Estimated by a model fitted to DFT

Crystal, System, Theory, Remark, Result
bixbyite In2O3, Mo on In's site next to Si on In's site, estimated HSE06, shallow levels aren't counted, charge transition level (+3/+2) below the conduction band minimum 0.32 eV
monoclinic ZrO2, complex of Ca at a Zr site and Na at a Zr site, ML-estimated HSE06, shallow levels aren't counted, transition level below conduction band (-3/-5) 2.86 eV
alpha-quartz SiO2, I_O substitutional defect in the first coordination shell of a vacant O site, ML-HSE06, shallow levels aren't counted, distance of the 0/-1 level below the conduction band 0.6 eV
quartz-type GeO2, nearest-neighbour pair of one S atom in place of a host O atom and a single Al atom replacing Ge, estimated HSE06, shallow levels aren't counted, ε(+4/+3) measured down from the conduction band edge 5.16 eV